A fitted model's guesses for materials that may not exist (not simulated directly).

Ba2CuO3 (space group Immm), (112) slab / ML-r2SCAN+rVV10 / E_vac − E_VBM: 3.4 eV